| Crystal | Space group | Functional | Direct absorption coefficient at 589 nm [per μm] |
|---|---|---|---|
| HgSc2SiO6 | C2/c | ML-r2SCAN+rVV10 shifted to the HSE06 gap | 0.0 |
| K$_{2}$MnBr$_{3}$Cl | Ama2 | ML-r2SCAN+U+rVV10 shifted to the HSE06 gap | 0.0 |
| Cu2BC4NI2 | C2 | ML-r2SCAN+rVV10 shifted to the HSE06 gap | 7.4 |
| FrAgAc$_{2}$F$_{8}$ | P2/m | ML-r2SCAN shifted to the HSE06 gap | 0.0 |
| Mn$_{3}$Cr$_{4}$(PO$_{4}$)$_{6}$ | P-1 | ML-r2SCAN+U shifted to the HSE06 gap | 0.0 |
| C$_{16}$H$_{14}$Sb$_{2}$NiO$_{5}$ | P-1 | ML-r2SCAN+rVV10 shifted to the HSE06 gap | 0.0 |
| H$_{10}$C$_{24}$BrCl$_{7}$O$_{7}$ | P4$_{3}$ | ML-r2SCAN+rVV10 shifted to the HSE06 gap | 0.0 |
| C$_{14}$H$_{9}$IN$_{4}$S$_{2}$ | P2$_{1}$ | ML-r2SCAN+rVV10 shifted to the HSE06 gap | 0.0 |